To the reader: each result here is what a machine-learned model estimates the named functional would give, not a calculation or measurement. Some random noise has been added.

The ML-estimated r2SCAN meta-GGA result for the relaxed interfacial work of separation of a film of In (101) on ZnO (11-20) with an amount of fluorine equivalent to 0.83 ML at the interface (remark: not checked against measurements) is about 1.2 J/m^2.
What does ML-estimated HSE06 hybrid DFT give for the Eb (energy released on pairing) for neutral defects of a pair made of a Na atom occupying a Si lattice site and a Zr atom occupying a Hf lattice site (Na_Si–Zr_Hf) in hafnon (HfSiO4)? 0.2 eV.
The ML-estimated HSE06 hybrid DFT data give the complex binding energy (neutral pair from neutral constituents, energy released on pairing) for O-site Bi paired with an interstitial Zn atom in C-type yttrium(III) oxide as 3.35 eV.
Our ML-estimated r2SCAN meta-GGA estimate of the interfacial dopant segregation energy for the C_i defect at the plane of contact between Pt$_{3}$Sn and Ge (001) (remark: an idealized interface) is about -2.83 eV.
For the relaxed separation work of the Ir (111)/TiN (110) boundary decorated with 6.3e14 atoms/cm² of fluorine (remark: this method has passed no lab check, and failed one on pairs that react), ML-estimated r²SCAN+rVV10 yields 0.5 J/m^2.
